## ScSb3Te6 (R-3m)
ML-r2SCAN results
electronic contribution to the dielectric constant: 21